{"compound": "orthorhombic Sn₄Cu", "space_group": "Ccce, orthorhombic", "system": "(010) slab", "method": "ML-r2SCAN", "surface energy [J/m2]": 0.36}
{"compound": "tetragonal ordered Mg₀.₅Cd₀.₅Te₀.₇₅Se₀.₂₅", "space_group": "P4̄m2, tetragonal", "method": "ML-r2SCAN", "electronic permittivity by r2SCAN": 5.84}
{"compound": "cubic Al₂Ta₃C", "space_group": "P4₁32, cubic", "system": "(110) slab", "method": "an ML model of the study of adsorption in HSE06 (starting from r2SCAN's structures)", "adsorption energy of H by HSE06 [eV]": -1.35}
{"compound": "SrAtF", "space_group": "P4/nmm", "system": "(103) surface", "method": "ML-r2SCAN", "ionization energy [eV]": 5.23}